ML-r2SCAN+rVV10 with HSE06 band edges predicts that face-centered cubic platinum(111) on top of chalcopyrite silver indium telluride (110) (remark: this method failed a lab check) has an n-type Schottky barrier of 0.01 eV.
ML-DFT (r2SCAN) predicts that La$_2$O$_6$W in I4$_1$/acd, No. 142 has an estimated band gap of 3.65 eV.
ML-DFT-PBEsol predicts that GeMo$_2$Nb$_2$V$_7$ in P$\bar{3}$m1, No. 164 has a bulk modulus of 212 GPa.
ML-DFT (r2SCAN) predicts that TaCo4Rh in F-43m has a free-carrier plasma frequency of 3.20 eV.
ML-DFT (r2SCAN) gives In$_4$Sc$_3$Si$_8$Zn in R3m, No. 160 a free-carrier plasma frequency of 3.88 eV.
ML-DFT (r2SCAN) gives the (0001) Cd$_3$Ni$_2$ surface in P$\bar{3}$m1, No. 164 an electron work function of 4.00 eV.
ML-DFT (r2SCAN) gives HfNb2VC3N in P4/mmm a free-carrier plasma frequency of 5.09 eV.
ML-DFT (r2SCAN) predicts that CaLi$_2$ in Cmcm, No. 63 has a shear modulus μ of 6.6 GPa.